{"formula": "K2Ge2Se3", "sg": "C2/m", "case": "(10-1) surface", "xc": "ML-r2SCAN meta-GGA", "ionization potential (IP) [eV]": 3.9}